Estimated by a model fitted to DFT

crystal	theory	remark	work of separation [J/m²]
P6/mmm AlB2(10-11) on P-43n Ag3PO4(110)	surrogate r2SCAN+rVV10	this method failed a lab check: work of separation	2.13
CaCl2 (010) [Pnnm] on InN (11-20) [P6_3mc]	surrogate r2SCAN+rVV10	-	0.83
I4/mcm Co2B(101) on R-3m Ba2NF(10-14)	surrogate r2SCAN+rVV10	this method failed a lab check: work of separation	1.78
CuZn(110) on YVO4(100) (zircon structure)	surrogate r2SCAN+rVV10	this method failed a lab check: a work of adhesion's change between two substrates	0.57
NdTe (100) [Fm-3m] on Ba3Nb2O8 (01-12) [R-3m]	surrogate r2SCAN+rVV10	this method failed a lab check: work of separation	0.77
P6/mmm ZrB2(0001) on I4/mmm Sr2TiO4(110)	surrogate r2SCAN+rVV10	this method failed a lab check: work of separation	1.83
Pnma SrSnO3(010) on F-43m GaAs(100)	surrogate r2SCAN+rVV10	-	1.53
Pb(111) on TiSi(110) (FeB structure)	surrogate r2SCAN+rVV10	this method has passed no lab check, and failed one on pairs that react	1.31
LiGa (111) [Fd-3m] on YGa2 (10-11) [P6/mmm]	surrogate r2SCAN+rVV10	-	1.3
TiAl3 (112) [I4/mmm] on NaHF2 (01-12) [R-3m]	surrogate r2SCAN+rVV10	this method failed a lab check: work of separation	0.57
ZrGe (010) [Pnma] on GeS (001) [Pnma]	surrogate r2SCAN+rVV10	this method failed a lab check: work of separation	1.15
LaB6 (111) [Pm-3m] on Ti2InN (0001) [P6_3/mmc]	surrogate r2SCAN+rVV10	-	3.75
ScPt3 (100) [Pm-3m] on Sc2C (10-10) [P-3m1]	surrogate r2SCAN+rVV10	-	3.65
P6422 TaSi2(10-10) on P63/mmc Os(10-11)	surrogate r2SCAN+rVV10	-	5.17
Pb (111)–rutile-type GeO2 (100) interface	surrogate r2SCAN+rVV10	this method failed a lab check: a work of adhesion's change between two substrates	0.47
RuO2 (110) [P4_2/mnm] on PaIr3 (110) [Pm-3m]	surrogate r2SCAN+rVV10	-	3.19